CsNaOsF6 in P312, trigonal
functional: ML-r²SCAN+rVV10
formation energy from the elements: -2.5 eV per atom

Nb2Mo2O11 in Cm, monoclinic
functional: ML-r2SCAN meta-GGA
m_e*: 1.1 mₑ

amorphous Ta0.52Bi0.25Zr0.23O2.135
functional: ML-r²SCAN+rVV10
remark: a learned potential made the glass
per-atom formation energy: -2.9 eV per atom

β-anhydrous magnesium sulfate, V_O center
functional: an ML model of the study of a defect (r²SCAN+rVV10, against HSE06's band edges)
remark: further charges may be stable
defect formation energy E_f (E_F at midgap, most favorable chemical potentials): 1.3 eV